ML-r²SCAN gives BaNa₂Zr₃VWS₁₂ [I4₁/a] an estimated band gap of 0.34 eV.

ML-r²SCAN gives Rh₂LiZn₉ [P4/mmm] a formation energy of -0.29 eV per atom.

ML-r²SCAN+rVV10 predicts that a neutral Ba-site vacancy in Ba₂Ge [Pnma] (Ba-rich regime) has a formation energy of 2.06 eV.

ML-HSE06 with spin–orbit coupling predicts that InAs/In0.0625Al0.875Ga0.0625As on InP(001) (remark: this method failed a lab check) has an electron barrier from the first layer into the second of 0.87 eV.

ML-r²SCAN predicts that Ta and Zr on each other's sites in Zr4Ta2Co5 [R-3m] (charge: 0) has an energy to exchange two nearby atoms of 0.26 eV.

ML-r²SCAN predicts that Be₆Si₂Te₄AsP₃ [P1̄] (temperature: 300) has a mean lattice thermal conductivity with one isotope of each element at 300 K by the Boltzmann equation in r2SCAN of 41 W/(m K).

ML-r²SCAN+rVV10 with HSE06 band edges gives Pm-3m ScAl3(111) on R3c LiTaO3(11-20) (remark: this method failed a lab check) an electron barrier of 0.70 eV.

ML-HSE06 with spin–orbit coupling gives the CdS₁₋ₓSeₓ (x = 0.75)–AlSb heterointerface grown on GaSb(001) (remark: this method failed a lab check) a hole barrier from the first layer into the second of -1.24 eV.

ML-RPBE predicts that BaRh₂Pd₂(111) surface [Fddd] has an adsorption energy of HCOO by RPBE of -2.26 eV.

ML-r²SCAN+U and HSE06 predicts that NaNiNbO₄ [R3̄] has a static dielectric constant of 9.0.

ML-r²SCAN predicts that the (101) surface of Ta5Nb5Sn3Ge3N2 [P-3m1] has a work function of 4.22 eV.

ML-r²SCAN gives Tb₃Fe₂Si₄(401̄) surface [C2/m] a work function of 3.54 eV.

ML-r²SCAN+rVV10 gives glassy Nb₂O₅-B₂O₃ (molar ratio 74:26) (remark: a learned potential made the glass) a density of 3.75 g/cm³.

ML-r²SCAN+rVV10 gives glassy Se₅₆Ge₃₀Te₁₄ (remark: a learned potential made the glass) a Young's modulus of 16.0 GPa.

ML-HSE06 gives SrSnS₂(001) surface [P4/mmm] (from the bulk band edges) an ionization energy of 3.79 eV.

ML-r²SCAN gives glassy Y₀.₃₅Si₀.₃₂Al₀.₂₈Ti₀.₀₅O₀.₉₁N₀.₅₁ (remark: a learned potential made the glass) a formation energy of -2.59 eV/atom.

ML-r²SCAN gives RuO₂(100) surface [Pbca] a surface energy of 1.44 J/m².

ML-r²SCAN predicts that Pr3TaO7 [Cmcm] (remark: without LO-TO splitting) has a highest zone-center phonon of 834 cm⁻¹.

ML-r²SCAN+rVV10 gives TiN(001) on Sr-ended SrSnO3(010) (orthorhombic perovskite structure) (remark: this method failed a lab check) a work of separation of 0.91 J/m².

an ML model of the study of adsorption in HSE06 (starting from r²SCAN's structures) predicts that ErHfSb₄(110) surface [P4̄2m] has an adsorption energy of H by HSE06 of -0.37 eV.

ML-r²SCAN predicts that a WTa/a-ZrO₂ stack (remark: a learned potential made the glass) has a unrelaxed work of separation of 3.57 J/m².

ML-r²SCAN gives YRhNbO [P4/nmm] a plasma frequency of 3.96 eV.

ML-r²SCAN gives ErYSe₃ [Pnma] (remark: 4f levels left out) an estimated band gap of 1.26 eV.

ML-r²SCAN predicts that HfSi₂N₄ [Cmm2] has a formation energy of -1.34 eV per atom.

ML-r²SCAN+rVV10 with HSE06 band edges predicts that interstitial H in ScSb [F-43m] (in the growth that favours it most) (remark: further charges may be stable) has a formation energy with Fermi level in mid gap of 1.42 eV.

ML-r²SCAN gives HfCoGe₂ [Pbam] a formation energy of -0.45 eV per atom.

ML-r²SCAN predicts that Cu2CaGeTe2O2 [C2] has a mean lattice thermal conductivity with one isotope of each element at 300 K by the Boltzmann equation in r2SCAN of 1.51 W/(m K).

ML-r²SCAN gives a-SiO₂/(Pb,Cs)Ox/a-HfO₂ (Pb:Cs = 50:50 in the interlayer) (remark: a learned potential made the glass; this method failed a lab check; the HfO2 is largely crystalline) a threshold shift of -1.642 V.

ML-HSE06 gives substitutional Ge on the Sn site in SnB₄Te₇ [Pmn2₁] (remark: further charges may be stable) a transition level above valence band (+1/0) of 0.01 eV.

ML-r²SCAN gives Pd₂₀Zn₃P₆ [Fm3̄m] a phonon-limited resistivity at 300 K of 56 μΩ cm.

ML-r²SCAN+rVV10 with HSE06 band edges predicts that rhombohedral Al₄C₃(0001) grown on ε-GaSe(0001) has a valence offset (film less substrate) of 0.93 eV.

ML-r²SCAN+rVV10 predicts that KAlSe₄ [Cmc2₁] has an electron effective mass of 0.65 electron masses.